Learned estimates of DFT results for materials that may not exist (not first-principles results).

When the TiN (100)/cubic CdS (111)A interface is calculated with ML-r2SCAN+rVV10 with HSE06 band edges (remark: this method failed a lab check), the Ec − EF at the interface is -0.08 eV.
We ran ML-r2SCAN+rVV10 with HSE06 band edges on Pnma PtSi(100) on Pmc21 InGaN2(010) [wurtzite (10-10)] (remark: this method failed a lab check) and found that its Ec − EF at the interface is 0.01 eV.
When Fm-3m PtIn2(111) on R3m Sb2TeSe2(0001) is calculated with ML-r2SCAN+rVV10 with HSE06 band edges (remark: this method failed a lab check), the Ec − EF at the interface is -0.25 eV.
When Pm-3n Mo3Ga(110) on I-42d CaGeN2(100) is calculated with ML-r2SCAN+rVV10 with HSE06 band edges (remark: this method failed a lab check), the Ec − EF at the interface is 1.94 eV.
When the NbC (100)/SrTiN2 (001) interface is calculated with ML-r2SCAN+rVV10 with HSE06 band edges (remark: this method failed a lab check), the Ec − EF at the interface is 0.40 eV.
When the Ti5Si4 (101)/ZnAs2 (100) interface is calculated with ML-r2SCAN+rVV10 with HSE06 band edges (remark: this method failed a lab check), the Ec − EF at the interface is 0.48 eV.
We ran ML-r2SCAN+rVV10 with HSE06 band edges on the AuSn4 (110)/CaF2 (111) interface (remark: this method failed a lab check) and found that its Ec − EF at the interface is 3.63 eV.
When the HfB12 (110)/cubic BN (100) interface, coincidence cell 2 is calculated with ML-r2SCAN+rVV10 with HSE06 band edges (remark: this method failed a lab check), the Ec − EF at the interface is 3.16 eV.
When R-3m Bi3Se4(0001) on Fm-3m MgO(100) is calculated with ML-r2SCAN+rVV10 with HSE06 band edges (remark: this method failed a lab check), the Ec − EF at the interface is 4.89 eV.
We ran ML-r2SCAN+rVV10 with HSE06 band edges on P-6m2 MoC(11-20) on Fm-3m PbSe(111) (remark: this method failed a lab check) and found that its Ec − EF at the interface is -0.35 eV.
When the MnIr (112)/Ca2Ta2O7 (110) interface is calculated with ML-r2SCAN+rVV10 with HSE06 band edges (remark: this method failed a lab check), the Ec − EF at the interface is 1.45 eV.
When P42/mnm RuO2(100) on P2/c ScNbO4(110) is calculated with ML-r2SCAN+rVV10 with HSE06 band edges (remark: this method failed a lab check), the Ec − EF at the interface is 2.62 eV.
We ran ML-r2SCAN+rVV10 with HSE06 band edges on the Cd (0001)/MgAl2O4 (111) interface (remark: this method failed a lab check) and found that its Ec − EF at the interface is 3.38 eV.
We ran ML-r2SCAN+rVV10 with HSE06 band edges on the Ti2InN (0001)/Ag3PS4 (100) interface (remark: this method failed a lab check) and found that its Ec − EF at the interface is 1.11 eV.
We ran ML-r2SCAN+rVV10 with HSE06 band edges on the TiSe2 (0001)/ferroelectric orthorhombic ZrO2 (100) interface (remark: this method failed a lab check) and found that its Ec − EF at the interface is 2.76 eV.
We ran ML-r2SCAN+rVV10 with HSE06 band edges on the Nb3B4 (001)/TeO2 (101) interface (remark: this method failed a lab check) and found that its Ec − EF at the interface is 1.56 eV.
We ran ML-r2SCAN+rVV10 with HSE06 band edges on the Mo5Ge3 (110)/As2Te3 (001) interface (remark: this method failed a lab check) and found that its Ec − EF at the interface is 0.17 eV.
When P63/mmc MnSb(10-10) on Pnnm PtO2(110) is calculated with ML-r2SCAN+rVV10 with HSE06 band edges (remark: this method failed a lab check), the Ec − EF at the interface is 0.88 eV.
When the ZrTe2 (0001)/CaF2 (111) interface is calculated with ML-r2SCAN+rVV10 with HSE06 band edges (remark: this method failed a lab check), the Ec − EF at the interface is 4.83 eV.
We ran ML-r2SCAN+rVV10 with HSE06 band edges on Im-3m Nb(110) on P213 RuSi(100) (remark: this method failed a lab check) and found that its Ec − EF at the interface is 0.43 eV.
We ran ML-r2SCAN+rVV10 with HSE06 band edges on the YCu5 (10-10)/Sc2GeO5 (010) [Pnma] interface (remark: this method failed a lab check) and found that its Ec − EF at the interface is 1.03 eV.
When the PdCu3 (100)/SrMnO3 (100) interface is calculated with ML-r2SCAN+rVV10 with HSE06 band edges (remark: this method failed a lab check), the Ec − EF at the interface is 0.12 eV.
We ran ML-r2SCAN+rVV10 with HSE06 band edges on the ZrS (001)/NaBiO3 (0001) interface (remark: this method failed a lab check) and found that its Ec − EF at the interface is -0.64 eV.
We ran ML-r2SCAN+rVV10 with HSE06 band edges on the MoP (10-10)/BaS (100) interface (remark: this method failed a lab check) and found that its Ec − EF at the interface is 1.51 eV.
When the WB (001)/Ba5Sb4 (001) interface is calculated with ML-r2SCAN+rVV10 with HSE06 band edges (remark: this method failed a lab check), the Ec − EF at the interface is 0.42 eV.
When the fcc Co (100)/cubic GeTe (111) interface is calculated with ML-r2SCAN+rVV10 with HSE06 band edges (remark: this method failed a lab check), the Ec − EF at the interface is 0.15 eV.
When the TiSi2 (021) [Cmcm]/ZnSe (110) interface, coincidence cell 2 is calculated with ML-r2SCAN+rVV10 with HSE06 band edges (remark: this method failed a lab check), the Ec − EF at the interface is 0.61 eV.
When P21/m MoTe2(001) on P-4m2 HgCdTe2(001) [zincblende (100)] is calculated with ML-r2SCAN+rVV10 with HSE06 band edges (remark: this method failed a lab check), the Ec − EF at the interface is 0.20 eV.
When the ZrRh3 (110)/monoclinic HfO2 (11-1) interface is calculated with ML-r2SCAN+rVV10 with HSE06 band edges (remark: this method failed a lab check), the Ec − EF at the interface is 1.95 eV.
When the RuB2 (110)/SrWO4 (101) interface, coincidence cell 3 is calculated with ML-r2SCAN+rVV10 with HSE06 band edges (remark: this method failed a lab check), the Ec − EF at the interface is 2.14 eV.
When the HoTe (100)/In2O3 (100) interface, coincidence cell 2 is calculated with ML-r2SCAN+rVV10 with HSE06 band edges (remark: this method failed a lab check; 4f levels left out), the Ec − EF at the interface is -0.61 eV.
When the Ti2C (111)/rhombohedral Ga2O3 (10-11) interface is calculated with ML-r2SCAN+rVV10 with HSE06 band edges (remark: this method failed a lab check), the Ec − EF at the interface is 0.12 eV.